Estimated by a model fitted to DFT

ML-r2SCAN+rVV10 gives tetragonal Nb5Te4(100) grown on tetragonal InGaSb2(100) [zincblende (110)] (remark: this method failed a lab check: work of separation) an ideal work of separation of 0.3 J/m². ML-r2SCAN+rVV10 predicts that orthorhombic HfGe2(010) grown on orthorhombic HfSi(210) has an ideal work of separation of 2.9 J/m².